# Approximate values from a learned model for real and hypothetical materials (not calculations)

## amorphous Hf0.62Y0.2Mg0.18O0.951N0.512
ML-r²SCAN+rVV10 results
remark: a learned potential made the glass
Young modulus: 141 GPa

## Y3ScS6(10-1) surface (P21/m, #11)
ML-r2SCAN results
ionization potential: 5.9 eV

## Ca3Sc3Nb2P7(101) surface (I41/amd, #141)
ML-r2SCAN results
surface formation energy: 1.0 J/m²

## Ru2Si(001) deposited on InAs(110), fit 2
ML-r²SCAN+rVV10 results
remark: this method failed a lab check
W_sep: 2.1 J/m²

## Pt(111)/OsB2(110)
ML-r²SCAN+rVV10 results
remark: this method failed a lab check
W_sep: 4.1 J/m²

## single-layer HfS2/TiC(100)
ML-r²SCAN+rVV10 results
unrelaxed work of separation W_sep: 0.5 J/m²

## Ca8Ti4Re4B2N3 (P-43m, #215)
ML-r2SCAN results
formation energy per atom: -0.5 eV atom⁻¹

## YMg3Fe2F15 (P21, #4)
ML-r²SCAN+U and HSE06 results
ion-clamped dielectric constant: 2.1